A fitted model's guesses for possibly hypothetical materials (not simulated directly).

Compound  Symmetry  Method  Result
BaZr₂Mn₂Si₄O₁₄  C2, monoclinic  ML-r²SCAN+U  bulk modulus B 121 GPa
BaAg₂Al  P6₃/mmc, hexagonal  ML-r²SCAN  first (lowest) plasmon energy 7.4 eV
Mn₃In₂Ga₃O₁₄  C2/m, monoclinic  ML-r²SCAN+U shifted to the HSE06 gap  absorption threshold for vertical transitions at α = 1 μm⁻¹ 2.77 eV
In₄GaI₅  I4/m, tetragonal  ML-r²SCAN+rVV10  cohesive energy including spin-orbit coupling 2.27 eV per atom
Ta₁₃S₂₄  P1̄, triclinic  ML-r²SCAN  transverse sound velocity 2.30 km s⁻¹
Sr₃Ni₂Si₃  Cmcm, orthorhombic  ML-r²SCAN  plasma frequency along the direction where it is highest 4.34 eV
La₄PdP₂  Cmcm, orthorhombic  ML-r²SCAN+rVV10  atomisation energy per atom 5.30 eV per atom
TaO(MoO4)  Pnma  ML-r²SCAN  elastic stiffness constant C44 46.9 GPa